Estimates, from a fitted model

Columns: ML-estimated polycrystalline bulk modulus [GPa]; ML-estimated Young's modulus [GPa]; ML-estimated atomic volume [Å³]; ML-estimated thermal conductivity κ [W/(m K)]; ML-estimated fusion temperature [K]
V6Co7O22: 104, 126, 11.5, 3.09, 1399
Ti3Si0.51Ge0.49C2: 172, 318, 12.1, 31.1, 2448
Mg(ClO3)2: 21.3, 35.8, 14.1, 2.50, 512
BaMnF9: 26.4, 32.5, 14.0, 1.15, 501
RbNi2Au: 41.6, 49.7, 23, 19.8, 1098
Sm2Ge2O7: 139, 154, 13.2, 2.56, 1765
Tb3OsO7: 155, 203, 12.9, 2.25, 2109
Cs2Ba2Li2PtF12: 33.3, 41.6, 16.4, 0.81, 962
Eu5Ag3: 24.9, 29.6, 33, 4.83, 896
Tb2Sn4O7: 59, 72, 17.2, 2.23, 1443
Ag2PdSe2 (Cmc21): 66, 39.4, 20, 0.415, 963
MnRuSb: 118, 129, 18.1, 11.9, 1489
Mg3Mn2: 59, 81, 18.3, 7.6, 1076
K0.997Na0.003AlGeO4: 53, 73, 15.2, 2.99, 1511
NiO2: 75, 136, 9.8, 61, 1279
HfCoBi (F-43m): 134, 178, 19.3, 8.8, 1717